Calculated results with some random noise added

SnO [P4/nmm], interstitial Ar atom in the 0 charge state, tetragonal by approximate r2SCAN (remark: The lowest form's or the saddle's largest moves, in the smaller cell and then in HSE06, add up to over 0.8 Å, so HSE06's value is less sure) => migration energy (within the (0 0 1) plane) 0.01 eV
bulk 2H-WSe2, mobile interstitial Li, q = +1 by approximate HSE06 => kinetic barrier to long-range diffusion (within the (0 0 1) plane) 0.45 eV
hcp Ru, Nb(Ru) diffusing via V(Ru) by approximate r2SCAN => migration barrier (in all three dimensions) 2.36 eV
InP, He_int in charge state 0, zinc-blende by approximate r2SCAN => migration barrier (in all three dimensions) 0.79 eV
GaAs, Hf_Ga bound to a nearest-neighbour Ga vacancy in the -2 charge state, zinc-blende by approximate HSE06 => kinetic barrier to long-range diffusion (in all three dimensions) 1.89 eV
rhombohedral LaAlO3, Be interstitial in charge state +2 by approximate HSE06 => activation energy for migration (in all three dimensions) 0.92 eV
MgO, +3 state of mobile interstitial Ga, rock-salt by approximate r2SCAN => migration enthalpy (in all three dimensions) 1.1 eV
hexagonal La2O3, Mn_i carrying total charge +2, unpaired electrons: 5 by approximate r2SCAN (remark: The lowest form's or the saddle's largest moves, in the smaller cell and then in HSE06, add up to over 0.8 Å, so HSE06's value is less sure) => hopping barrier for long-range diffusion (within the (0 0 1) plane) 0.89 eV
rutile SnO2, +1 state of N substituting O and migrating via a O vacancy by approximate r2SCAN => kinetic barrier to long-range diffusion (along [0 0 1]) 1.77 eV
Ga2O3 [C2/m], Mo interstitial in the +2 charge state, β-phase, unpaired electrons: 2 by approximate r2SCAN (remark: In r2SCAN a form with the displaced host atom further from the guest, or the host further rearranged, lies up to 0.3 eV below the lowest compact form) => activation energy for migration (along [0 1 0]) 1.2 eV
C, diffusing Ga interstitials carrying total charge +1, diamond-cubic by approximate HSE06 => activation energy for migration (along [0 1 1]) 2.82 eV
polar orthorhombic HfO2, interstitial Ta atom in charge state +2, unpaired electrons: 1 by approximate r2SCAN (remark: r2SCAN's barrier changed by +0.33 eV from the smaller supercell to the larger, so it may not be converged in the cell's size) => diffusion barrier (along [0 0 1]) 2.17 eV
LiTaO3, +2 state of vacancy-mediated S_O (V_O partner), rhombohedral by approximate r2SCAN (remark: The lowest form's or the saddle's largest moves, in the smaller cell and then in HSE06, add up to over 0.8 Å, so HSE06's value is less sure) => migration barrier (within the (0 0 1) plane) 1.81 eV
In2O3, Br interstitial in charge state +1, bixbyite by approximate r2SCAN => migration barrier (in all three dimensions) 1.03 eV
BeO [P63mc], B migration by the interstitial mechanism, wurtzite, charge +3 by approximate r2SCAN (remark: r2SCAN's barrier changed by +0.32 eV from the smaller supercell to the larger, so it may not be converged in the cell's size) => migration barrier (in all three dimensions) 2.39 eV
InGaZnO4 [P2/m], Si migration by the interstitial mechanism, ordered crystalline, charge +4 by approximate HSE06 (remark: In r2SCAN a form with the displaced host atom further from the guest, or the host further rearranged, lies up to 0.4 eV below the lowest compact form) => migration barrier (along [0 1 0]) 1.8 eV
GaN [P63mc], oxygen migration by the interstitial mechanism, wurtzite, charge 0 by approximate HSE06 => rate-limiting migration barrier (within the (0 0 1) plane) 2.62 eV
HfZrO4 [Pc], interstitial Pd atoms [+2], ordered ferroelectric by approximate HSE06 => migration energy (along [1 0 0]) 2.29 eV
SiC, +2 state of S atom at an interstitial site, 4H, unpaired electrons: 2 by approximate r2SCAN (remark: The search reached its limit of time before it had tried every likely hop, so a lower path is likelier than usual; In r2SCAN, with 0 unpaired electrons, a form that isn't compact lies up to 1.0 eV below the one that the barrier counts from; In r2SCAN, in the spin of this record, a form with the displaced host atom further from the guest, or the host further rearranged, lies up to 0.4 eV below the lowest compact form; If the spin changes on the way, to 0 unpaired electrons, the barrier in r2SCAN could be as low as 2.37 eV; If the spin changes on the way, to 0 unpaired electrons, the barrier in HSE06 could be as low as 2.30 eV) => migration barrier (within the (0 0 1) plane) 2.92 eV
BN, mobile interstitial Cl, q = +1, zinc-blende by approximate r2SCAN => migration barrier (in all three dimensions) 2.93 eV
Ge, +2 state of Sn_i, diamond-cubic by approximate r2SCAN => long-range migration barrier (in all three dimensions) 1.72 eV
rutile GeO2, interstitial Ta atom with charge +3 by approximate r2SCAN => kinetic barrier to long-range diffusion (along [0 0 1]) 2.22 eV
ZrO2 [P21/c], Ge on interstitial sites in the +4 charge state, monoclinic by approximate r2SCAN => long-range migration barrier (within the (1 0 0) plane) 2.87 eV
zircon, ZrSiO4, As_i, q = -1 by approximate r2SCAN => migration barrier (along [0 0 1]) 0.66 eV